Machine-learning estimates, not calculations

rhombohedral MoS2(0001)/SrSb2O6(11-20) / surrogate r²SCAN+rVV10 / work of separation: 0.34 J/m²
RbLuSe2(0001)/CaMg2N2(0001) / surrogate r²SCAN+rVV10 / work of separation: 0.19 J/m²
Hf(0001)/Bi2OS2(001) / surrogate r²SCAN+rVV10 (remark: this method failed a lab check: work of separation) / work of separation: 3.17 J/m²
PtIn2(111)/TaN(10-10) [P-62m] / surrogate r²SCAN+rVV10 / work of separation: 2.4 J/m²
Fm-3m MnO(100) on P63cm YInO3(10-10) / surrogate r²SCAN+rVV10 / work of separation: 1.48 J/m²
Au(100)/SnTe(100) / surrogate r²SCAN+rVV10 (remark: this method failed a lab check: work of separation) / work of separation: 1.26 J/m²
GaN(10−10) (wurtzite structure)/CuAu(101) interface / surrogate r²SCAN+rVV10 (remark: this method failed its lab check) / work of separation: 1.62 J/m²
TiTc(111)/NbIr3(110) / surrogate r²SCAN+rVV10 / work of separation: 5.92 J/m²
Ta2C(0001)/BaAg5(11-21) / surrogate r²SCAN+rVV10 / work of separation: 2.66 J/m²
cubic C(110)/CeO2(111) / surrogate r²SCAN+rVV10 / work of separation: 1.46 J/m²
Pb(100)/Nb3Sn(100) / surrogate r²SCAN+rVV10 / work of separation: 2.12 J/m²
Zr3Al3C5(0001)/Dy(10-10) / surrogate r²SCAN+rVV10 / work of separation: 2.89 J/m²
cubic TaN(100)/LiO(0001) / surrogate r²SCAN+rVV10 (remark: this method failed a lab check: work of separation) / work of separation: 2.06 J/m²
monoclinic HfZrO4(001) [ferroelectric hafnia (100)]/PbTe(100) / surrogate r²SCAN+rVV10 / work of separation: 0.53 J/m²
CuInS2(101)/Th3N4(0001) / surrogate r²SCAN+rVV10 / work of separation: 1.01 J/m²
Nb5Ge3(110)/ScB12(110) / surrogate r²SCAN+rVV10 / work of separation: 4.71 J/m²
Cu(100)/WC(10-11) / surrogate r²SCAN+rVV10 / work of separation: 3.51 J/m²
Ti2O(10-10)/ErMg(100) / surrogate r²SCAN+rVV10 / work of separation: 3.06 J/m²
NbB(111) (CrB structure)/Sr(001) interface / surrogate r²SCAN+rVV10 (remark: this method has passed no lab check, and failed one on pairs that react) / work of separation: 1.75 J/m²
KHoS2(10-14)/PbO(100) / surrogate r²SCAN+rVV10 / work of separation: 0.42 J/m²
I4/mcm Hf2Si(101) on I4/mmm VNi3(101) / surrogate r²SCAN+rVV10 / work of separation: 4.86 J/m²
Rb2S(111)/SrF2(111) / surrogate r²SCAN+rVV10 / work of separation: 0.18 J/m²
Ba2SnO4(001)/Li2S(111) / surrogate r²SCAN+rVV10 / work of separation: 0.67 J/m²
Tc(0001)/SrMnO3(111) / surrogate r²SCAN+rVV10 (remark: this method failed a lab check: work of separation) / work of separation: 2.99 J/m²
MoB(001)/IrGe4(0001) / surrogate r²SCAN+rVV10 / work of separation: 2.81 J/m²
Ta2C(0001)/As(0001) / surrogate r²SCAN+rVV10 / work of separation: 2.4 J/m²
Immm V3B4(001) on Fmmm Rb2P3(001) / surrogate r²SCAN+rVV10 (remark: this method failed a lab check: work of separation) / work of separation: 0.36 J/m²
Ta2Se(001)/HfRu(100) / surrogate r²SCAN+rVV10 / work of separation: 2.5 J/m²
I4/mmm TiAl3(001) on P63mc ZnO(10-10) / surrogate r²SCAN+rVV10 (remark: this method failed a lab check: work of separation) / work of separation: 2.16 J/m²
TiH2(112)/PbClF(001) / surrogate r²SCAN+rVV10 (remark: this method failed a lab check: work of separation) / work of separation: 0.61 J/m²
P63/mmc Ta3AlC2(0001) on Fm-3m TiN(100) / surrogate r²SCAN+rVV10 / work of separation: 2.86 J/m²
CaAg(010)/In4Sn3O12(001) / surrogate r²SCAN+rVV10 (remark: this method failed a lab check: work of separation) / work of separation: 2.83 J/m²